Surrogate-model predictions

| Crystal | Theory | Remark | Work of separation [J/m²] |
|---|---|---|---|
| C2/m Ni3Sn4(20-1) on Fd-3m Ge(110) | ML-r2SCAN+rVV10 | this method failed a lab check: work of separation | 1.93 |
| Ca(111) on In2O3(0001) (corundum structure) | ML-r2SCAN+rVV10 | this method failed a lab check: a work of adhesion's change between two substrates | 3.03 |